Estimates from a network trained on simulations (not simulated directly).

TiSn4Ge3O12 (space group I-42d, No. 122)
functional: ML-r²SCAN
B0: 39 GPa

barium scandium aluminum oxide Ba3ScAl2O8 (space group C2/m, No. 12)
functional: ML-r²SCAN
B0: 102 GPa

Sr4TePdRuO7 (space group P21)
functional: ML-r²SCAN
B0: 92 GPa

NaBaAgSiO4 (space group P-421m, No. 113)
functional: ML-r²SCAN
B0: 83 GPa

Zr2MnInAgPt3 (space group P4/mmm)
functional: ML-r²SCAN
B0: 151 GPa

Rb3Ga6Ge7As4 (space group Immm, No. 71)
functional: ML-r²SCAN
B0: 44 GPa

CuGeSbTe (space group R3m)
functional: ML-r²SCAN
B0: 55 GPa

Sr2Ti2SiNi4Ge3 (space group P-6m2)
functional: ML-r²SCAN
B0: 100 GPa

Sc5Pd6Cu intermetallic (space group Immm, No. 71)
functional: ML-r²SCAN
B0: 124 GPa

CaV5In2Ru2O13 (space group P-1)
functional: ML-r²SCAN
B0: 178 GPa

YZr8Ti3 intermetallic (space group P4/mmm, No. 123)
functional: ML-r²SCAN
B0: 84 GPa

LiZn13 intermetallic (space group Fm-3c, No. 226)
functional: ML-r²SCAN
B0: 83 GPa